Q: What does ML-r²SCAN+rVV10 give for phosphorene monolayer supported on Co(0001)?
A: The unrelaxed separation energy per unit area is 3.3 J/m2.

Task: estimate the ML-r²SCAN+rVV10 result for phosphorene monolayer supported on Rh(111).
Answer: unrelaxed separation energy per unit area 3.8 J/m2

Q: What does ML-r²SCAN+rVV10 give for α-In2Se3 monolayer (tetrahedral In down) supported on TaN(100)?
A: The unrelaxed separation energy per unit area is 2.9 J/m2.

Q: What does ML-r²SCAN+rVV10 give for ZrSe2 monolayer supported on Au(110)?
A: The unrelaxed separation energy per unit area is 0.8 J/m2.

Q: What does ML-r²SCAN+rVV10 give for SnS2 monolayer supported on Cu(110)?
A: The unrelaxed separation energy per unit area is 4.4 J/m2.

Task: estimate the ML-r²SCAN+rVV10 result for HfS2 monolayer supported on Zn(10-10).
Answer: unrelaxed separation energy per unit area 0.4 J/m2

Q: What does ML-r²SCAN+rVV10 give for MoTe2 monolayer supported on Rh(111)?
A: The unrelaxed separation energy per unit area is 1.7 J/m2.

Q: What does ML-r²SCAN+rVV10 give for monolayer BiOBr on Cd(10-10)?
A: The unrelaxed separation energy per unit area is 0.3 J/m2.

Q: What does ML-r²SCAN+rVV10 give for monolayer SnO on Ti3C2Cl2?
A: The unrelaxed separation energy per unit area is 0.2 J/m2.

Q: What does ML-r²SCAN+rVV10 give for monolayer HfS2 on Mo(110)?
A: The unrelaxed separation energy per unit area is 2.1 J/m2.

Q: What does ML-r²SCAN+rVV10 give for PtTe2 monolayer supported on Sn(101)?
A: The unrelaxed separation energy per unit area is 0.5 J/m2.

Q: What does ML-r²SCAN+rVV10 give for HfS2 monolayer supported on IrTe2?
A: The unrelaxed separation energy per unit area is 0.3 J/m2.

Q: What does ML-r²SCAN+rVV10 give for monolayer antimonene on Cu(100)?
A: The unrelaxed separation energy per unit area is 1.2 J/m2.

Q: What does ML-r²SCAN+rVV10 give for SnS2 monolayer supported on Pt(100)?
A: The unrelaxed separation energy per unit area is 2.7 J/m2.

Q: What does ML-r²SCAN+rVV10 give for SnSe monolayer supported on PdBi2?
A: The unrelaxed separation energy per unit area is 0.5 J/m2.

Q: What does ML-r²SCAN+rVV10 give for α-In2Se3 monolayer (tetrahedral In down) supported on ZrTe2?
A: The unrelaxed separation energy per unit area is 0.3 J/m2.